Estimated by a model fitted to DFT

ML-estimated r2SCAN+rVV10 gives CrB4(101)/MgAu(111) a work of separation per unit area of 2.06 J m⁻².
ML-estimated r2SCAN+rVV10 gives Fm-3m HoTe(100) on Fddd InOF(011) (remark: this method failed a lab check: work of separation) a work of separation per unit area of 1.79 J m⁻².
ML-estimated r2SCAN+rVV10 gives Pt(001)/Mo5Si3(101) (remark: this method has passed no lab check, and failed one on pairs that react) an interface separation energy of 4.65 J m⁻².
ML-estimated r2SCAN+rVV10 predicts that SrHg(110)/Ta2B(001) has a work of separation per unit area of 2.16 J m⁻².
ML-estimated r2SCAN+rVV10 gives Cd(0001) on ZrO2(001) (baddeleyite structure) (remark: this method failed a lab check: a work of adhesion's change between two substrates) an interface separation energy of 0.51 J m⁻².
ML-estimated r2SCAN+rVV10 predicts that Pd2B(110)/TbNiSb(110) (remark: this method failed a lab check: work of separation) has a work of separation per unit area of 2.38 J m⁻².
ML-estimated r2SCAN+rVV10 gives Ni(100)/Rh2O3(001) (remark: this method failed a lab check: work of separation) a work of separation per unit area of 3.3 J m⁻².
ML-estimated r2SCAN+rVV10 predicts that Ta2GaC(0001)/Ho(0001) has a work of separation per unit area of 3.72 J m⁻².
ML-estimated r2SCAN+rVV10 gives Fm-3m LuS(100) on Fm-3m LaMg3(100) a work of separation per unit area of 1.36 J m⁻².
ML-estimated r2SCAN+rVV10 predicts that Fm-3m HoS(100) on Cmcm La3TaO7(100) (remark: this method failed a lab check: work of separation) has a work of separation per unit area of 1.01 J m⁻².
ML-estimated r2SCAN+rVV10 predicts that BaNb4O6(100)/ThOSe(001) (remark: this method failed a lab check: work of separation) has a work of separation per unit area of 1.17 J m⁻².
ML-estimated r2SCAN+rVV10 gives Pnma BaCeO3(001) on P42/mnm MgH2(100) a work of separation per unit area of 1.15 J m⁻².